| Crystal | Symmetry | Case | Theory | Remark | Result |
|---|---|---|---|---|---|
| strontium gold silicide Sr$_2$AuSi$_2$ | C2/m | (31$\bar{2}$)-oriented surface | ML-r2SCAN+rVV10 | - | surface energy 0.86 J/m2 |
| CaAlIO6 | P312 | - | ML-HSE | - | ε$_∞$ 3.07 |
| Fe$_{10}$SiGeO$_{16}$ | P2$_1$/c | - | ML-r²SCAN | - | average lattice thermal conductivity κ$_L$ at 300 K without isotope scattering (Boltzmann transport equation, r2SCAN) 5.3 W/(m·K) |
| Zr$_3$In/Ga$_2$AsP(001) interface | - | - | ML-r²SCAN | - | interfacial energy per unit area (γ$_{int}$) -0.61 J/m2 |
| Pd$_2$B(101) on hexagonal MoTe$_2$(0001) | - | - | ML-r2SCAN+rVV10 with HSE06 band edges | this method failed a lab check | barrier height Φ$_{Bn}$ 0.46 eV |
| iridium silicide Ir$_4$Si$_3$ | P$\bar{3}$m1 | - | ML-r²SCAN | - | E$_{form}$ -0.55 eV atom⁻¹ |
| YSn$_3$/c-BN(110) interface | - | - | ML-r²SCAN | - | interfacial energy per unit area (γ$_{int}$) 2.85 J/m2 |
| zirconium hafnium nitride ZrHf$_3$N$_5$ | Cm | (010)-oriented surface | ML-GGA-PBEsol | - | vacuum work function 2.70 eV |
| GaGe$_3$Te | P6$_3$mc | - | ML-r2SCAN+rVV10 | - | estimated band gap 0.25 eV |
| TiBO$_x$ glass (Ti:B = 62:38) | - | - | ML-r2SCAN+rVV10 | a learned potential made the glass | elastic modulus 89 GPa |
| amorphous Al50In47S3 | - | - | ML-r2SCAN+rVV10 | a learned potential made the glass | mass density ρ$_m$ 5.12 g/cm3 |
| SnSe$_2$ monolayer contacted by HfTe$_2$ | - | - | ML-r2SCAN+rVV10 with HSE06 band edges | this method failed a lab check | barrier height Φ$_{Bn}$ 0.21 eV |
| C$_{12}$H$_{13}$ClN$_2$OS | P$\bar{1}$ | - | ML-r²SCAN | - | static dielectric constant 4.09 |
| Ba$_2$CaAg$_6$ intermetallic | P6/mmm | - | ML-r²SCAN | - | incompressibility 39.2 GPa |
| Zn$_3$O$_3$H$_2$Cl$_2$ | C2/m | (010)-oriented surface, from the bulk band edges | ML-r²SCAN | - | ionization potential (IP) 7.27 eV |
| PtBi$_3$ intermetallic | Im$\bar{3}$ | (211)-oriented surface | ML-r²SCAN | - | vacuum work function 4.20 eV |
| GaPSb (Sb content 62.5%)/AlAsSb (Sb content 31.25%) heterojunction grown on InAs$_{0.125}$P$_{0.875}$(001) | - | - | ML-HSE06 with spin–orbit coupling | this method failed a lab check | valence band lineup (first layer measured from the second layer) 0.55 eV |
| MgZnSn2As4 | I-4 | interstitial H | ML-HSE | further charges may be stable | trap level E$_t$ − E$_v$ (+1/0) 0.96 eV |
| CdCu$_2$SiSeS$_3$ | Cm | point defect P$_{\mathrm{Si}}$, at the chemical potential limit most favorable to the defect | ML-r2SCAN with HSE06 band edges | further charges may be stable | ΔH$_f$ (E$_F$ = E$_{VBM}$ + E$_g$/2) 1.75 eV |
| Co$_4$Pt intermetallic | P$\bar{1}$ | - | ML-r²SCAN | - | incompressibility 217 GPa |
| titanium indium sulfide Ti$_6$In$_2$S | P$\bar{6}$2m | neutral point defect Va$_{\mathrm{In}}$, under indium-rich conditions | ML-r2SCAN+rVV10 | - | defect formation energy 2.94 eV |
| barium yttrium titanium sulfide BaY$_2$TiS$_6$ | C2/m | - | ML-r²SCAN | - | high-frequency dielectric constant ε$_∞$ (r2SCAN) 6.17 |
| strontium calcium silicide SrCaSi | Pnma | (101)-oriented surface, from the bulk band edges | ML-HSE | - | ionization potential (IP) 2.95 eV |
| C$_7$H$_7$BrO$_2$Se | P2$_1$/c | - | ML-r2SCAN+rVV10 | - | E$_{form}$ -0.19 eV atom⁻¹ |